formula & space group & theory & heat of formation [eV/atom] \\
\hline
Zn5Te4Se & R-3m & ML-HSE06+D3 & -0.48 \\